Approximate values from a learned model (not first-principles results)

ML-r2SCAN+rVV10 with HSE06 band edges run on R3m GeTe(11-20) on Pm-3m SrTiO3(100) finished: ΔE_v (GeTe relative to SrTiO3) = 2.8 eV
ML-r2SCAN+rVV10 with HSE06 band edges run on Pnma SrHfO3(010) on I4/mmm Ca2ZnN2(001) finished: ΔE_v (SrHfO3 relative to Ca2ZnN2) = -1.9 eV